According to ML-DFT (r2SCAN), rhombohedral K₂AgBiF₆ [R3] has an E_coh of 3.67 eV/atom.
At the ML-r²SCAN+rVV10 level, Hg4Cd3SnTe8 [P2] shows an E_coh of 2.13 eV/atom.
According to ML-DFT (r2SCAN), orthorhombic V₃Ag₂As₁₂Ir [Pca2₁] has an E_coh of 3.63 eV/atom.
According to ML-DFT (r2SCAN), orthorhombic Zr₅CN₄ [Cmcm] has an E_coh of 7.30 eV/atom.
According to ML-DFT (r2SCAN), MgMn2P4Al [P4/mmm] has an E_coh of 3.61 eV/atom.
At the ML-DFT (r2SCAN) level, rhombohedral Hf₃TiO₁₁ [R3m] shows an E_coh of 6.42 eV/atom.
At the ML-DFT (r2SCAN) level, orthorhombic Sr₃Pd₂Au₉ [Immm] shows an E_coh of 3.71 eV/atom.
According to ML-DFT (r2SCAN), Na2CoMn2S6 [C2/m] has an E_coh of 3.73 eV/atom.
At the ML-r²SCAN+rVV10 level, CsAlWSi2N5 [P3] shows an E_coh of 5.79 eV/atom.
At the ML-DFT (r2SCAN) level, trigonal TiPdSi [P3] shows an E_coh of 5.30 eV/atom.
According to ML-r²SCAN+rVV10, hexagonal Sc₄GeN₃ [P6₃/mmc] has an E_coh of 6.30 eV/atom.
At the ML-DFT (r2SCAN) level, tetragonal La₅Zr₉Ti₆N₃O₂ [I4̄m2] shows an E_coh of 5.77 eV/atom.